Calculated results with some random noise added

With approximate HSE06, we obtain for a vacant Al site in the first coordination shell of Sr substituting for La in rhombohedral perovskite LaAlO3 (remark: the host may rearrange around Sr_La–v_Al(+1); a lower state of Sr_La–v_Al(+1) may be missing; the host may rearrange around Sr_La–v_Al(0)) a ε(+1/0) above the valence band maximum of 0.59 eV.
With approximate HSE06, we obtain for Zn on Ga's site next to a vacancy of Ga in crystalline InGaZnO4, with Ga and Zn ordered in rows (remark: Zn_Ga–v_Ga(-4) may not be converged) a -3/-4 transition level relative to the CBM (downward) of 0.9 eV.
Calculations on N migration by the interstitial mechanism in CaF2 in Fm-3m (fluorite-type, charge +1, unpaired electrons: 2) with approximate r2SCAN yield a migration barrier (in all three dimensions) of 0.81 eV.
With approximate HSE06, we obtain for As on the Si site paired with interstitial N in silicon a binding energy (positive if they attract) (As_Si(+1) + N_i(-1) → As_Si–N_i(0)) of 0.76 eV.
Calculations on a C atom occupying an O site in β-Ga2O3 with approximate HSE06 (remark: C_O(+5) may not be converged) yield a E(+5/+4) − E_VBM of -0.15 eV.
Calculations on the Ga vacancy and a single Zn atom replacing Ga side by side in hexagonal GaN with approximate HSE06 (remark: Zn_Ga–v_Ga(-4) may not be converged; Zn_Ga–v_Ga can rearrange into a lower defect) yield a -3/-4 charge-state transition energy above the VBM of 2.96 eV.
Calculations on the N_As substitutional defect immediately neighbouring Li at an interstitial site in zinc-blende GaAs with approximate HSE06 yield a binding energy (attraction positive) for N_As(0) + Li_i(+1) → N_As–Li_i(+1) of -0.06 eV.
Calculations on the F_O-Ti_Hf complex in Hf0.5Zr0.5O2 in hafnia's polar orthorhombic form, with Hf and Zr in alternate (001) planes with approximate HSE06 yield a 0/-1 thermodynamic level (from VBM) of 4.83 eV.
With approximate r2SCAN, we obtain for diffusing B interstitials [+3] in HfO2 (monoclinic) a migration energy (along [0 0 1]) of 0.92 eV.
With approximate HSE06, we obtain for the nearest-neighbour pair of O at a site normally held by As and O at a site normally held by As in zinc-blende AlAs in F-43m (remark: the host may rearrange around O_As–O_As(0)) a charge-conserving binding energy for O_As(0) + O_As(0) → O_As–O_As(0) of 1.53 eV.
With approximate HSE06, we obtain for the first-neighbour pair formed by a vacancy on the O sublattice and the O monovacancy in theta-Al2O3 in C2/m an energy lowering upon pairing, v_O(-1) + v_O(0) → v_O–v_O(-1) of -0.16 eV.
With approximate HSE06, we obtain for Zr atom at an interstitial site in charge state +2 in hafnon, HfSiO4 a rate-limiting migration barrier (along [0 0 1]) of 0.52 eV.
With approximate HSE06, we obtain for substitutional niobium on the zirconium sublattice next to an oxygen vacancy in monoclinic ZrO2 a +3/+2 charge-state transition energy above the VBM of 3.11 eV.
Calculations on interstitial F next to a H_i interstitial in diamond-cubic Ge with approximate HSE06 yield a E_B (neutral) of 1.87 eV.
Calculations on the first-neighbour pair formed by one Na atom in place of a host Zn atom and the Zn vacancy in wurtzite ZnO in P63mc with approximate HSE06 (remark: the host may rearrange around Na_Zn–v_Zn(0)) yield a transition level above valence band (0/-2) of 0.98 eV.
With approximate HSE06, we obtain for the 1NN complex of Al at a site normally held by Ge with one As atom in place of a host Ge atom in rutile GeO2 (remark: at or just beyond a band edge in HSE06) a thermodynamic 0/-2 level above the valence band of 3.52 eV.